Surrogate-model predictions

At the estimated r2SCAN+rVV10 level, zirconium silicon selenide (001) (P4/nmm)/gallium nitride (10-10) (P63mc) (remark: this method failed a lab check: work of separation) shows a separation work of 0.5 J/m².
At the estimated r2SCAN+rVV10 level, Fm-3m Ac(111) on Pm-3m TiIr3(110) shows a separation work of 4.1 J/m².
At the estimated r2SCAN+rVV10 level, Fm-3m Rh(111) on P-1 Te3SeO8(001) (remark: this method failed a lab check: work of separation) shows a separation work of 0.9 J/m².
At the estimated r2SCAN+rVV10 level, tungsten mononitride (10-10) (P-6m2)/Ti3B4(001) (Immm) shows a separation work of 3.3 J/m².
According to estimated r2SCAN+rVV10, Ni(111) on Ru-ended RuSi(111) (caesium chloride structure) (remark: this method has passed no lab check, and failed one on pairs that react) has an ideal work of separation (W_sep) of 3.7 J/m².
According to estimated r2SCAN+rVV10, P63mc CdS(0001)B on P-62m CaAgAs(10-10) has a separation work of 1.3 J/m².
According to estimated r2SCAN+rVV10, Fm-3m BaO(100) on P42/nmc Zn3P2(001) has a separation work of 1.1 J/m².
According to estimated r2SCAN+rVV10, rubidium hexachloroplatinate (111) (Fm-3m)/RbSmO2(0001) (R-3m) has a separation work of 0.5 J/m².
At the estimated r2SCAN+rVV10 level, C2/c LaNbO4(010) on P63mc GaN(11-20) shows a separation work of 2 J/m².
At the estimated r2SCAN+rVV10 level, KPrO2(10-14) (R-3m)/rhodium(III) oxide (100) (Pbcn) shows a separation work of 1.8 J/m².
According to estimated r2SCAN+rVV10, the platinum(111)/B-terminated ditungsten boride (001) interface (remark: this method has passed no lab check, and failed one on pairs that react) has an ideal work of separation (W_sep) of 4.5 J/m².
According to estimated r2SCAN+rVV10, nickel monosilicide (011) (Pnma)/bismuth vanadate (11-1) (C2/c) (remark: this method failed a lab check: work of separation) has a separation work of 1.6 J/m².
At the estimated r2SCAN+rVV10 level, aluminum phosphide (110) (F-43m)/strontium zinc oxide (101) (Pnma) shows a separation work of 1.3 J/m².
According to estimated r2SCAN+rVV10, HfMo2(100) (Fd-3m)/Nb3Au(100) (Pm-3n) has a separation work of 5.6 J/m².
At the estimated r2SCAN+rVV10 level, Cmcm LaRh(010) on C2/m Al2O3(100) (remark: this method failed a lab check: work of separation) shows a separation work of 0.6 J/m².
At the estimated r2SCAN+rVV10 level, Pnma CoB(001) on R-3c Al2O3(01-12) (remark: this method failed a lab check: work of separation) shows a separation work of 1.7 J/m².
At the estimated r2SCAN+rVV10 level, VIr3(110) (Pm-3m)/TmMg(100) (Pm-3m) shows a separation work of 4.9 J/m².
At the estimated r2SCAN+rVV10 level, silver(110) (Fm-3m)/cobalt disilicide (111) (Fm-3m) shows a separation work of 2 J/m².
According to estimated r2SCAN+rVV10, P-31m SrSb2O6(11-20) on P42/m La2Pd2O5(110) has a separation work of 1.6 J/m².
According to estimated r2SCAN+rVV10, Pnnm CuSe2(001) on R-3m CdCl2(0001) (remark: this method failed a lab check: work of separation) has a separation work of 0.2 J/m².
At the estimated r2SCAN+rVV10 level, Fm-3m Pd(111) on P63/mmc AuSn(0001) shows a separation work of 2.9 J/m².
According to estimated r2SCAN+rVV10, the aluminum(001)/dinickel boride (112) interface (remark: this method has passed no lab check, and failed one on pairs that react) has an ideal work of separation (W_sep) of 3.8 J/m².
According to estimated r2SCAN+rVV10, Cu3Al(100) (Pmmn)/zinc cyanamide (110) (I-42d) (remark: this method failed a lab check: work of separation) has a separation work of 0.8 J/m².
At the estimated r2SCAN+rVV10 level, thallium(10-11) (P63/mmc)/molybdenum phosphide (10-11) (P-6m2) shows a separation work of 1.8 J/m².
According to estimated r2SCAN+rVV10, copper(110) (Fm-3m)/palladium silicide (11-21) (P-62m) has a separation work of 2.9 J/m².
According to estimated r2SCAN+rVV10, scandium monogermanide (010) (Cmcm)/zirconia(110) (Pca21) (remark: this method failed a lab check: work of separation) has a separation work of 2.1 J/m².
At the estimated r2SCAN+rVV10 level, indium phosphide (111)A (F-43m)/cadmium sulfide (0001)B (P63mc) shows a separation work of 1.7 J/m².